Read every value below as a machine-learned estimate of what the stated method would give, not as a calculation or measurement. Some random noise has been added.

The estimated HSE06 functional places the defect-defect binding energy for Ca on the B sublattice in the first coordination shell of Nb at a site normally held by B in bulk hexagonal BN (remark: all defects neutral) at 5.2 eV.
In estimated HSE06, the neutral-pair binding energy associated with the 1NN complex of an interstitial Fe atom with Bi substituting for Sb in GaSb is about 0.61 eV.
Our estimated r2SCAN estimate of the best-site segregation energy (interface minus semiconductor interior) for the Hf_i defect at the interface of SiGe(110) with an overlayer of ZrGe2 (remark: an idealized interface) is -2.77 eV.
As for a complex of Cr on a host lattice site and one Zn atom in place of a host Ge atom at nearest-neighbour separation in Ge (Fd-3m), the pair binding energy (energy of the isolated neutral defects minus that of the neutral pair) with estimated HSE06 comes out at about -0.3 eV.
For the interfacial work of separation (both surfaces relaxed, impurity retained by the one that binds it more strongly) for Cu(111) bonded to Ti-ended TiB2(0001) (aluminium diboride structure) with F at a coverage of 0.15 ML in between (remark: not checked against measurements), the estimated r2SCAN value is 2.3 J/m2.
Estimated r2SCAN predicts the segregation energy (negative when the best interface site is more stable than a site inside the semiconductor) for the B-on-Ge substitution at the interface that Ge(001) forms with amorphous Lu0.8Nb0.2O1.7 (remark: an idealized interface; a learned potential made the glass) to be -1.5 eV.
